Surrogate-model predictions

crystal; symmetry; case; method; remark; result
monoclinic ZrO2; -; lithium at the zirconium position next to tantalum at the zirconium position; surrogate HSE; -; binding energy (positive if they attract) (Fermi level at the conduction band's bottom) 0.16 eV
beta-Ga2O3; -; arsenic at the oxygen position next to zinc at the gallium position; ML-estimated HSE; -; binding energy (positive if they attract) (As_O(+1) + Zn_Ga(-1) → As_O–Zn_Ga(0)) 0.72 eV
HfZrO4; Pc; C on Zr's site next to Sb on Zr's site, an ordered alloy; estimated HSE; shallow levels aren't counted; transition level above valence band (+4/+3) 0.45 eV
monoclinic HfO2; #14; fluorine in an interstitial position next to nitrogen in an interstitial position; ML-predicted HSE; shallow levels aren't counted; transition level above valence band (+3/+2) 0.38 eV
α-Al2O3; -; carbon at the oxygen position next to iron at the aluminum position; ML-estimated HSE; -; binding energy (positive if they attract) (C_O(0) + Fe_Al(0) → C_O–Fe_Al(0)) 1.19 eV
4H-SiC; P63mc; N on Si's site next to P on Si's site; ML-predicted HSE; -; binding energy (positive if they attract) (N_Si(-1) + P_Si(+1) → N_Si–P_Si(0)) 0.99 eV
InGaZnO4; #10; antimony at the indium position next to cobalt in an interstitial position, atomically ordered alloy; ML-predicted HSE; shallow levels aren't counted; transition level above valence band (+3/+1) 2.87 eV
α-quartz GeO2; -; W_{i} migration, 1+ charge state; ML-r²SCAN; -; migration barrier 1.37 eV
bixbyite In2O3; -; strontium at the indium position next to hydrogen in an interstitial position; estimated HSE; shallow levels aren't counted; transition level above valence band (+1/0) 0.35 eV
alpha-quartz SiO2; P3221; N on O's site next to interstitial Cu; ML-predicted HSE; -; binding energy (positive if they attract) (N_O(0) + Cu_i(+1) → N_O–Cu_i(+1)) 1.33 eV
C; #227; substitutional phosphorus impurity next to lithium in an interstitial position; ML-predicted HSE; -; binding energy (positive if they attract) (P_C(0) + Li_i(0) → P_C–Li_i(0)) 2.61 eV
rutile SnO2; #136; magnesium at the tin position next to an oxygen vacancy; ML-predicted HSE; -; binding energy (positive if they attract) (Mg_Sn(-1) + v_O(+2) → Mg_Sn–v_O(+1)) 1.69 eV
rutile TiO2; #136; calcium at the titanium position next to an oxygen vacancy; estimated HSE; -; binding energy (positive if they attract) (Ca_Ti(-2) + v_O(+1) → Ca_Ti–v_O(-1)) 0.22 eV
zircon-type HfSiO4; -; copper at the hafnium position next to tin at the hafnium position; estimated HSE; -; binding energy (positive if they attract) (Fermi level at the conduction band's bottom) -1.34 eV
h-BN; P63/mmc; Cd on B's site next to Mg on B's site; ML-estimated HSE; -; binding energy (positive if they attract) (Cd_B(0) + Mg_B(+1) → Cd_B–Mg_B(+1)) 1.46 eV
zinc-blende GaAs; F-43m; Zn on Ga's site next to interstitial Fe; ML-HSE; -; binding energy (positive if they attract) (Fermi level at mid-gap) 0.49 eV
cubic Sc2O3; #206; arsenic at the scandium position next to zirconium at the scandium position; ML-predicted HSE; -; binding energy (positive if they attract) (As_Sc(-2) + Zr_Sc(+1) → As_Sc–Zr_Sc(-1)) 0.88 eV
alpha-GaN; -; barium at the gallium position next to indium at the gallium position; ML-HSE; -; binding energy (positive if they attract) (between neutral defects) 0.03 eV
BeO; P63mc; Hf migration by the interstitial mechanism, wurtzite, charge +4; ML-estimated r²SCAN; -; migration barrier 3.03 eV
orthorhombic NiSi; -; vacancy-assisted diffusion of substitutional strontium on nickel sites; surrogate r²SCAN; -; migration barrier 2.71 eV
wurtzite AlN; P63mc; Sn on Al's site next to interstitial Na; surrogate HSE; -; binding energy (positive if they attract) (Sn_Al(+1) + Na_i(+1) → Sn_Al–Na_i(+2)) -0.5 eV